crystal & symmetry & functional & states at Fermi level [per eV per atom] \\
\hline
hexagonal TeNi6Si4 & P-6m2 & ML-DFT-r2SCAN & 0.40 \\